Machine-learning estimates, not calculations

When a nearest-neighbor pair of an O interstitial and Mg at a Hf site in monoclinic HfO2 is calculated with surrogate HSE06, the binding energy (positive if they attract) (between neutral defects) is 1.41 eV.